Surrogate-model predictions

| crystal | method | remark | result |
|---|---|---|---|
| P63/mmc Zn(0001) on Pm-3m TbHg(110) | surrogate r2SCAN+rVV10 | - | ideal work of separation (W$_{sep}$) 1.77 J/m² |
| trigonal TiTe$_2$ (0001)/hexagonal MoSe$_2$ (0001) | surrogate r2SCAN+rVV10 | this method failed a lab check: work of separation | ideal work of separation (W$_{sep}$) 0.3 J/m² |
| tetragonal ZrSiO$_4$ (100)/rhombohedral ZrCl$_2$ (0001) | surrogate r2SCAN+rVV10 | - | ideal work of separation (W$_{sep}$) 0.33 J/m² |
| P63/mmc WB2(0001) on Fd-3m ZrMo2(111) | surrogate r2SCAN+rVV10 | - | ideal work of separation (W$_{sep}$) 6.44 J/m² |
| Ir (111)/BaWO$_4$ (101) (scheelite structure) stack | surrogate r2SCAN+rVV10 | this method failed a lab check: a work of adhesion's change between two substrates | separation work 0.63 J/m² |
| orthorhombic Ti$_6$Ge$_5$ (010)/tetragonal K$_2$MgH$_4$ (001) | surrogate r2SCAN+rVV10 | this method failed a lab check: work of separation | ideal work of separation (W$_{sep}$) 0.78 J/m² |
| tetragonal Mo$_2$B (101)/trigonal Ni$_2$In$_3$ (0001) | surrogate r2SCAN+rVV10 | - | ideal work of separation (W$_{sep}$) 2.88 J/m² |
| hexagonal WN (10-10)/rhombohedral PtTe (0001) | surrogate r2SCAN+rVV10 | - | ideal work of separation (W$_{sep}$) 0.58 J/m² |
| cubic HgPo (100)/hexagonal ZrNi$_3$ (0001) | surrogate r2SCAN+rVV10 | - | ideal work of separation (W$_{sep}$) 2.43 J/m² |
| Sr3Ti2O7(001) covered by RbLaS2(10-14) | surrogate r2SCAN+rVV10 | - | ideal work of separation (W$_{sep}$) 0.63 J/m² |
| P42/mnm FeGa3(001) on I-42d ZnSnSb2(100) | surrogate r2SCAN+rVV10 | - | ideal work of separation (W$_{sep}$) 1.66 J/m² |
| cubic TmAu (111)/tetragonal TiAl (101) | surrogate r2SCAN+rVV10 | - | ideal work of separation (W$_{sep}$) 2.68 J/m² |